Approximate values: calculated results with some random noise added.

The entry for a defect pair of an yttrium monovacancy and a nitrogen substitutional on oxygen (VY–NO) in bixbyite Y2O3 (remark: N_O–v_Y(-4) may not be converged) records the approximate HSE06 E_CBM - E(-3/-4) as about 1.43 eV.
Note that the approximate r²SCAN+rVV10 with HSE06 band edges Ec(film) - Ec(substrate) for antimony triiodide (10-11) deposited on calcium peroxide (001) is about -2.4 eV.
Going by approximate HSE06, the metastable E_CBM - E(-1/-2) for a defect pair of a zirconium substitutional on hafnium and a barium substitutional on hafnium (ZrHf–BaHf) in m-HfO2 should be 4.7 eV.
The approximate HSE06 data give the metastable E_CBM - E(+2/+1) for a defect pair of a nitrogen substitutional on oxygen and a calcium substitutional on aluminum (NO–CaAl) in corundum (Al2O3) (remark: the host may rearrange around Ca_Al–N_O(+2)) as about 5.38 eV.
The approximate r2SCAN functional places the interfacial segregation energy (Si bulk reference) for the Ge/Si(001) heterostructure with an interfacial Ge or Si atom replaced by In (1.69·10¹⁴ at./cm²) at -0.5 eV.
Density functional theory with approximate r²SCAN+rVV10 with HSE06 band edges puts the Ec(top layer) - Ec(bottom layer) for ZrSeS on GeSe (remark: unreliable, as it has next to no gap) at -1.2 eV.
In the case of In for Si in plane 2 (site 2, with 4 Si as neighbours) at a contact of amorphous Ti0.50Si0.50 on Si, sample 10, the change in electron Schottky barrier height from approximate r²SCAN (VASP, relaxed) is about 0.24 eV.
For reference, the approximate r²SCAN+rVV10 ideal work of separation (W_sep) for Au(001) on RuSi(110) (caesium chloride structure) is about 2.2 J m-2.
For the ΔE_seg per defect for a Σ = 13 (510) molybdenum grain boundary with C in place of the tightly packed Mo atom, the approximate HSE06 (Ansatz, on a learned potential's structure, coarse mesh) value is about -1.4 eV.
In the approximate HSE06 description of Mn in place of Ga or In at the interface of In0.5Ga0.5As on InP(001) (1.43×10¹⁴ per cm²), the interface segregation energy with respect to a bulk-like site in In0.5Ga0.5As is about 0.01 eV.
With approximate r2SCAN, the binding energy of the complex (> 0 is attractive) for As_{Si}• + B_{Si}′ -> (As_{Si}–B_{Si})× for a defect pair of a boron substitutional on silicon and an arsenic substitutional on silicon (BSi–AsSi) in zinc-blende Si0.5Ge0.5 (F-43m, atomically ordered alloy) (remark: As_Si–B_Si(0) can rearrange into a lower defect; B_Si(-1) can rearrange into a lower defect) is 0.45 eV.
Evaluating the Ev(bottom layer) - Ev(top layer) for 1L-PtTeSe/1L-PtSeTe (remark: this method failed a lab check: barrier for holes) with approximate r²SCAN+rVV10 with HSE06 band edges gives 0.2 eV.
The interface segregation energy with respect to a bulk-like site in In0.5Ga0.5P for a substitutional Sn impurity (Ga or In site) at the In0.5Ga0.5P/GaAs(001) interface (1.56·10¹⁴ at./cm²), according to approximate HSE06, is -0.1 eV.
The approximate r²SCAN (Ansatz, on a learned potential's structure, mesh ang: 20) ΔE_seg per defect for the S-doped Rh Σ19(331) grain boundary (interstitial site 1) is about -1.28 eV.
The value we adopt for the approximate r²SCAN (Ansatz, relaxing) ΔE_seg per defect of the Σ17(530) W GB with S_i at site 1 and Cl_W at the tight site is -2.98 eV.
We consider V_{Zr}-mediated Al_{Zr} diffusion in monoclinic ZrO2 (5- charge state) (remark: The guest and the vacancy have formal charges of one sign, so they may repel, and be kept together only by the definition), for which the approximate HSE06 [0 0 1] migration barrier is 1.65 eV.
